ML estimates:

[ML-DFT-r2SCAN] amorphous Si82Sr18 oxynitride with 22% N (remark: a learned potential made the glass): formation energy E_f = -2.53 eV/atom
[ML-DFT-r2SCAN] monoclinic PbZn(BO3)2 (No. 14), (011)-oriented surface: ionisation energy = 7.21 eV
[ML-DFT-r2SCAN] orthorhombic La3Ir2Sn9 (No. 71): Drude plasma frequency = 2.70 eV
[ML-DFT-r2SCAN] trigonal Ba3EuTa2O9 (No. 164), (0001)-oriented surface: surface energy σ = 0.88 J/m²
[ML-HSE06 with spin–orbit coupling] AlSb0.9375As0.0625/Ga0.25In0.75As heterostructure, strained to Al0.1875Ga0.8125As (001) (remark: this method failed a lab check): hole barrier from the first layer into the second layer = 0.41 eV
[ML-DFT-r2SCAN] Sr2ScIn7Ga2Fe4 (P63/mmc): enthalpy of formation = -0.20 eV/atom
[ML-r2SCAN with HSE06 band edges] BaCu2Se2 (Pnma), Ni on Cu's site (remark: further charges may be stable): acceptor level (0/-) above E_v = 1.27 eV
[ML-r2SCAN+rVV10] amorphous Al54Si28Y13Cu5 oxide (remark: a learned potential made the glass): ΔE_f = -3.17 eV/atom